Estimated by a model fitted to DFT

Task: estimate the surrogate r²SCAN+rVV10 result for orthorhombic RuB2(110) on orthorhombic MoO3(100) (remark: this method failed a lab check: work of separation).
Answer: ideal work of separation (W_sep) 1.84 J m⁻²

Q: What does surrogate r²SCAN+rVV10 give for I4/mcm Hf2Ge(101) on Fm-3m LaMg3(100)?
A: The ideal work of separation (W_sep) is 2.16 J m⁻².

Q: What does surrogate r²SCAN+rVV10 give for rhombohedral GeSb2Te4(0001) on orthorhombic Ag2O3(010)?
A: The ideal work of separation (W_sep) is 1.85 J m⁻².

Task: estimate the surrogate r²SCAN+rVV10 result for trigonal Ta2C(01-11) on cubic Pt(110).
Answer: ideal work of separation (W_sep) 5.16 J m⁻²

Task: estimate the surrogate r²SCAN+rVV10 result for cubic Fe3Al(110) on orthorhombic Ag2SO4(011) (remark: this method failed a lab check: work of separation).
Answer: ideal work of separation (W_sep) 1.84 J m⁻²

Q: What does surrogate r²SCAN+rVV10 give for cubic Nb3Au(100) on W(110) [Im-3m]?
A: The ideal work of separation (W_sep) is 5.11 J m⁻².

Task: estimate the surrogate r²SCAN+rVV10 result for cubic BaNbO3(111) on cubic Au(110).
Answer: ideal work of separation (W_sep) 2.58 J m⁻²

Task: estimate the surrogate r²SCAN+rVV10 result for P63/mmc NbSe2(0001) on Cmcm ZrSi(001).
Answer: ideal work of separation (W_sep) 1.44 J m⁻²

Q: What does surrogate r²SCAN+rVV10 give for cubic ThRh3(111) on orthorhombic Ga(001)?
A: The ideal work of separation (W_sep) is 3.27 J m⁻².

Q: What does surrogate r²SCAN+rVV10 give for cubic Sr3SnO(100) on hexagonal YGa2(0001)?
A: The ideal work of separation (W_sep) is 1.76 J m⁻².

Q: What does surrogate r²SCAN+rVV10 give for R-3m Sb2Te3(0001) on I-42m Zr3GeO8(001)?
A: The ideal work of separation (W_sep) is 0.33 J m⁻².

Q: What does surrogate r²SCAN+rVV10 give for cubic Nb3Au(100) on cubic Rh(100)?
A: The ideal work of separation (W_sep) is 5.57 J m⁻².

Q: What does surrogate r²SCAN+rVV10 give for I4/mmm HfH2(101) on Fm-3m Co(100)?
A: The ideal work of separation (W_sep) is 3.54 J m⁻².

Q: What does surrogate r²SCAN+rVV10 give for orthorhombic ZnSiN2(010) on orthorhombic CsO(011)?
A: The ideal work of separation (W_sep) is 0.48 J m⁻².

Q: What does surrogate r²SCAN+rVV10 give for Cu(001) in contact with N-terminated Ti3AlN(001) (remark: this method has passed no lab check, and failed one on pairs that react)?
A: The separation work is 2.62 J m⁻².

Q: What does surrogate r²SCAN+rVV10 give for La(001) in contact with LaScO3(001) (remark: this method failed a lab check: a work of adhesion's change between two substrates)?
A: The separation work is 1.4 J m⁻².

Task: estimate the surrogate r²SCAN+rVV10 result for cubic Bi2Ru2O7(100) on cubic Y2Ti2O7(100) (remark: this method failed a lab check: work of separation).
Answer: ideal work of separation (W_sep) 1.52 J m⁻²

Task: estimate the surrogate r²SCAN+rVV10 result for trigonal MgBe2N2(0001) on rhombohedral B6P(01-12).
Answer: ideal work of separation (W_sep) 2.42 J m⁻²

Q: What does surrogate r²SCAN+rVV10 give for hexagonal Mo2GaC(0001) on cubic Au(111)?
A: The ideal work of separation (W_sep) is 3.72 J m⁻².

Task: estimate the surrogate r²SCAN+rVV10 result for P-6m2 MoP(10-10) on Fd-3m Gd2Ti2O7(100) (remark: this method failed a lab check: work of separation).
Answer: ideal work of separation (W_sep) 1.32 J m⁻²

Q: What does surrogate r²SCAN+rVV10 give for tetragonal CaGeN2(001) on cubic Cu3NbS4(100)?
A: The ideal work of separation (W_sep) is 1.22 J m⁻².

Task: estimate the surrogate r²SCAN+rVV10 result for Ni(001) in contact with HfSiO4(101) (remark: this method failed a lab check: a work of adhesion's change between two substrates).
Answer: separation work 1.52 J m⁻²

Q: What does surrogate r²SCAN+rVV10 give for hexagonal ThNi2(10-11) on cubic Mo3Ga(100)?
A: The ideal work of separation (W_sep) is 3.81 J m⁻².

Q: What does surrogate r²SCAN+rVV10 give for rhombohedral NaErS2(0001) on trigonal Pd3P2S8(0001)?
A: The ideal work of separation (W_sep) is 0.28 J m⁻².